Machine-learning estimates, not calculations

monoclinic HfO2 in P21/c, Cd_Hf substitution beside B in place of one Hf atom / ML-predicted HSE06 / energy lowering upon pairing, B_Hf(-1) + Cd_Hf(-2) → B_Hf–Cd_Hf(-3): 0.11 eV